Surrogate-model predictions.

[ML-DFT-r2SCAN] AuCu2Al3 (No. 123): atomization energy per atom = 3.82 eV atom⁻¹
[ML-DFT-r2SCAN] GaMg2Y (No. 123), neutral vacancy on the Ga sublattice (V_Ga), Ga-rich: net magnetic moment change Δμ = -0.01 Bohr magnetons
[ML-r2SCAN+rVV10] Si10H10Cl4MnN2 (No. 15): separation of the two highest valence bands in the VBM spin channel = 0.008 eV
[ML-DFT-HSE06] lanthanum(III) selenite (La2(SeO3)3) (No. 176): predicted minimum direct energy gap = 5.73 eV